Surrogate-model predictions

Q: What does estimated r2SCAN+rVV10 give for body-centered cubic Li(110) grown on trigonal Ti₃O(10-10)?
A: The ideal work of separation (W_sep) is 1.79 J m⁻².